According to ML-DFT (r2SCAN), the neutral oxygen vacancy (V$_{\mathrm{O}}$) in C$_7$H$_{14}$O$_6$ (C2) (O-rich) has an E$_f$ of 2.9 eV.

According to ML-DFT (r2SCAN), the neutral oxygen vacancy (V$_{\mathrm{O}}$) in ThPdO$_3$ (P3m1) (O-rich) has an E$_f$ of 3.0 eV.

According to ML-DFT (r2SCAN), the neutral oxygen vacancy (V$_{\mathrm{O}}$) in Rb$_{14}$BiW$_7$O$_{30}$ (P31m) (O-rich) has an E$_f$ of 0.5 eV.

At the ML-DFT (r2SCAN) level, the neutral manganese vacancy (V$_{\mathrm{Mn}}$) in ScMn$_6$Sb$_6$ (P6/mmm) (Mn-rich) shows an E$_f$ of 0.5 eV.

At the ML-DFT (r2SCAN) level, the neutral aluminum vacancy (V$_{\mathrm{Al}}$) in HfNi$_3$Al$_2$ (Immm) (Al-rich) shows an E$_f$ of 2.7 eV.

According to ML-DFT (r2SCAN), the neutral hafnium vacancy (V$_{\mathrm{Hf}}$) in HfPd$_3$ (P6$_3$/mmc) (Hf-rich) has an E$_f$ of 4.3 eV.

According to ML-DFT (PBEsol), the neutral titanium vacancy (V$_{\mathrm{Ti}}$) in Pt$_2$TiIn (Pmmn) (Ti-rich) has an E$_f$ of 2.4 eV.

According to ML-DFT (r2SCAN), a neutral Tl vacancy in Tl2O2 (P63/mmc) (Tl-rich) has an E$_f$ of 2.9 eV.

At the ML-DFT (r2SCAN) level, the neutral nitrogen vacancy (V$_{\mathrm{N}}$) in Sr$_5$Hf$_2$N$_3$ (R-3m) (N-rich) shows an E$_f$ of 3.7 eV.

At the ML-DFT (r2SCAN) level, the neutral selenium vacancy (V$_{\mathrm{Se}}$) in Na$_2$Ti$_3$Se$_7$ (P2$_1$/m) (Se-rich) shows an E$_f$ of 1.5 eV.

According to ML-DFT (r2SCAN), a neutral O vacancy in BiSbO4 (P21/c) (O-rich) has an E$_f$ of 3.0 eV.

At the ML-DFT (r2SCAN) level, the neutral cobalt vacancy (V$_{\mathrm{Co}}$) in La$_3$Co$_2$B$_2$N$_3$ (I4/mmm) (Co-rich) shows an E$_f$ of 1.0 eV.

According to ML-r²SCAN+rVV10, the neutral sulfur vacancy (V$_{\mathrm{S}}$) in Sc$_3$Ta$_4$Se$_{10}$S$_3$ (I4$_1$32) (S-rich) has an E$_f$ of 3.8 eV.

At the ML-DFT (r2SCAN) level, the neutral strontium vacancy (V$_{\mathrm{Sr}}$) in Sr$_3$Ge$_2$H$_2$C$_7$O$_{18}$ (P4/nmm) (Sr-rich) shows an E$_f$ of 10.2 eV.

At the ML-DFT (r2SCAN) level, the neutral aluminum vacancy (V$_{\mathrm{Al}}$) in MgAl$_4$O$_7$ (C2/c) (Al-rich) shows an E$_f$ of 13.0 eV.

At the ML-DFT (r2SCAN) level, the neutral titanium vacancy (V$_{\mathrm{Ti}}$) in MgGa$_2$TiO$_6$ (P6$_3$mc) (Ti-rich) shows an E$_f$ of 15.0 eV.

At the ML-DFT (r2SCAN) level, the neutral ruthenium vacancy (V$_{\mathrm{Ru}}$) in BaRhRuO$_6$ (P312) (Ru-rich) shows an E$_f$ of 6.4 eV.

At the ML-r²SCAN+rVV10 level, a neutral S vacancy in Sc6Sb2Se3S (C2/m) (S-rich) shows an E$_f$ of 4.7 eV.

According to ML-DFT (r2SCAN), a neutral O vacancy defect in Y₂HfRuO₆ (P2₁/c, #14) (in the oxygen-rich limit) has an E$_f$ of 5.3 eV.

According to ML-DFT (r2SCAN), the neutral tantalum vacancy (V$_{\mathrm{Ta}}$) in TaMn$_2$Al$_6$ZnGa$_{26}$ (I-4) (Ta-rich) has an E$_f$ of 1.4 eV.

According to ML-DFT (r2SCAN), a neutral Rh vacancy in CaRh2 (Fd-3m) (Rh-rich) has an E$_f$ of 1.4 eV.

At the ML-DFT (r2SCAN) level, the neutral nitrogen vacancy (V$_{\mathrm{N}}$) in MgScGa$_2$NO$_4$ (R3m) (N-rich) shows an E$_f$ of 3.7 eV.

According to ML-DFT (r2SCAN), the neutral iron vacancy (V$_{\mathrm{Fe}}$) in RhFe (Pm-3m) (Fe-rich) has an E$_f$ of 1.4 eV.

According to ML-DFT (r2SCAN), a neutral F vacancy in Ca2F5 (P-1) (F-rich) has an E$_f$ of 1.6 eV.

At the ML-DFT (r2SCAN) level, the neutral phosphorus vacancy (V$_{\mathrm{P}}$) in MgRuP (P-62m) (P-rich) shows an E$_f$ of 3.1 eV.

At the ML-DFT (r2SCAN) level, the neutral silver vacancy (V$_{\mathrm{Ag}}$) in Ag$_2$HgSiSe$_4$ (I-4) (Ag-rich) shows an E$_f$ of 0.5 eV.

According to ML-DFT (r2SCAN), the neutral nitrogen vacancy (V$_{\mathrm{N}}$) in ordered Ga$_{0.25}$Sc$_{0.75}$N (Pmn2$_1$) (N-rich) has an E$_f$ of 3.6 eV.

At the ML-DFT (r2SCAN) level, the neutral indium vacancy (V$_{\mathrm{In}}$) in Sr$_3$Se$_2$In$_2$ (Pbcm) (In-rich) shows an E$_f$ of 1.0 eV.

At the ML-DFT (r2SCAN) level, the neutral boron vacancy (V$_{\mathrm{B}}$) in Cu$_5$Ni$_5$B$_6$ (Pmm2) (B-rich) shows an E$_f$ of 0.2 eV.

At the ML-r²SCAN+rVV10 level, the neutral selenium vacancy (V$_{\mathrm{Se}}$) in Ag$_2$MgGeSe$_4$ (I-4) (Se-rich) shows an E$_f$ of 2.1 eV.

According to ML-r²SCAN+rVV10, a neutral Se vacancy in Cd7HgSe7S (P63mc) (Se-rich) has an E$_f$ of 2.1 eV.

According to ML-DFT (r2SCAN), the neutral nitrogen vacancy (V$_{\mathrm{N}}$) in Li$_{13}$Zn$_4$N$_7$ (R-3m) (N-rich) has an E$_f$ of 2.0 eV.